Surrogate-model predictions

crystal, symmetry, case, functional, reaction energy gain for N_O(+5) + K_i(+1) → N_O–K_i(+6) [eV]
monoclinic HfO2, P21/c, N_O-K_i pair, surrogate HSE06, -0.53